compound  symmetry  case  method  remark  result
cubic YMg(110) on a hexagonal Na3As(10-10) substrate, fit 3  -  -  ML-r2SCAN+rVV10 with HSE06 band edges  this method failed a lab check  n-SBH -0.38 eV
(011) K2Cs(CO3)(HCO3)·2H2O surface  Pnma, orthorhombic  from the bulk band edges  ML-HSE06  -  valence band maximum below the vacuum level 5.87 eV